Neural-network predictions (not first-principles results):

When 1L-arsenene contacted by Tl(10-10) is calculated with ML-r2SCAN+rVV10 with HSE06 band edges (remark: this method failed a lab check), the Φ<sub>Bn</sub> is 0.5 eV.
We ran ML-r2SCAN+rVV10 with HSE06 band edges on monolayer α-In2Se3 (octahedral In down) on Ru(0001) (remark: this method failed a lab check) and found that its Φ<sub>Bn</sub> is -0.3 eV.
We ran ML-r2SCAN+rVV10 with HSE06 band edges on monolayer SnS on Tl(10-10) (remark: this method failed a lab check) and found that its Φ<sub>Bn</sub> is 0.7 eV.
When 1L-InSe contacted by Ag(100) is calculated with ML-r2SCAN+rVV10 with HSE06 band edges (remark: this method failed a lab check), the Φ<sub>Bn</sub> is 0.1 eV.
We ran ML-r2SCAN+rVV10 with HSE06 band edges on 1L-SnSe<sub>2</sub> contacted by Bi(01-12) (remark: this method failed a lab check) and found that its Φ<sub>Bn</sub> is 0.1 eV.
We ran ML-r2SCAN+rVV10 with HSE06 band edges on monolayer ZrS2 on Bi(01-12) (remark: this method failed a lab check) and found that its Φ<sub>Bn</sub> is 0.3 eV.
We ran ML-r2SCAN+rVV10 with HSE06 band edges on 1L-SnO contacted by Rh(111) (remark: this method failed a lab check) and found that its Φ<sub>Bn</sub> is 1.8 eV.
We ran ML-r2SCAN+rVV10 with HSE06 band edges on 1L-WSSe (Se side down) contacted by VTe<sub>2</sub> (remark: this method failed a lab check) and found that its Φ<sub>Bn</sub> is 1.5 eV.
When monolayer WSi2N4 on NbS2 is calculated with ML-r2SCAN+rVV10 with HSE06 band edges (remark: this method failed a lab check), the Φ<sub>Bn</sub> is 2.4 eV.
When 1L-GaS contacted by 1T-TaSe<sub>2</sub> is calculated with ML-r2SCAN+rVV10 with HSE06 band edges (remark: this method failed a lab check), the Φ<sub>Bn</sub> is 1.4 eV.
When 1L-h-BN contacted by NiSi<sub>2</sub>(111) is calculated with ML-r2SCAN+rVV10 with HSE06 band edges (remark: this method failed a lab check), the Φ<sub>Bn</sub> is 3.2 eV.
When monolayer PtTe2 on As(0001) is calculated with ML-r2SCAN+rVV10 with HSE06 band edges (remark: this method failed a lab check), the Φ<sub>Bn</sub> is 0.4 eV.
We ran ML-r2SCAN+rVV10 with HSE06 band edges on 1L-phosphorene contacted by ZrN(100) (remark: this method failed a lab check) and found that its Φ<sub>Bn</sub> is 0.1 eV.
When 1L-MoSe<sub>2</sub> contacted by Td-WTe<sub>2</sub> is calculated with ML-r2SCAN+rVV10 with HSE06 band edges (remark: this method failed a lab check), the Φ<sub>Bn</sub> is 0.8 eV.
When 1L-GeSe contacted by Nb(110) is calculated with ML-r2SCAN+rVV10 with HSE06 band edges (remark: this method failed a lab check), the Φ<sub>Bn</sub> is 1.0 eV.
We ran ML-r2SCAN+rVV10 with HSE06 band edges on 1L-SnO contacted by Os(0001) (remark: this method failed a lab check) and found that its Φ<sub>Bn</sub> is 1.7 eV.
We ran ML-r2SCAN+rVV10 with HSE06 band edges on monolayer MoSSe (Se side down) on VS2 (remark: this method failed a lab check) and found that its Φ<sub>Bn</sub> is 1.7 eV.
We ran ML-r2SCAN+rVV10 with HSE06 band edges on 1L-TiS<sub>3</sub> contacted by graphite (remark: this method failed a lab check) and found that its Φ<sub>Bn</sub> is 0.3 eV.
When monolayer GaSe on Sb(0001) is calculated with ML-r2SCAN+rVV10 with HSE06 band edges (remark: this method failed a lab check), the Φ<sub>Bn</sub> is 0.8 eV.
When 1L-ZrS<sub>2</sub> contacted by ZrSiSe is calculated with ML-r2SCAN+rVV10 with HSE06 band edges (remark: this method failed a lab check), the Φ<sub>Bn</sub> is 0.3 eV.
We ran ML-r2SCAN+rVV10 with HSE06 band edges on 1L-ZrSe<sub>3</sub> contacted by As(01-12) (remark: this method failed a lab check) and found that its Φ<sub>Bn</sub> is 0.4 eV.
When 1L-PtS<sub>2</sub> contacted by AuIn<sub>2</sub>(111) is calculated with ML-r2SCAN+rVV10 with HSE06 band edges (remark: this method failed a lab check), the Φ<sub>Bn</sub> is 0.8 eV.
When 1L-BiOBr contacted by RhTe<sub>2</sub> is calculated with ML-r2SCAN+rVV10 with HSE06 band edges (remark: this method failed a lab check), the Φ<sub>Bn</sub> is 0.2 eV.
When monolayer MoTe2 on Re(10-10) is calculated with ML-r2SCAN+rVV10 with HSE06 band edges (remark: this method failed a lab check), the Φ<sub>Bn</sub> is 0.7 eV.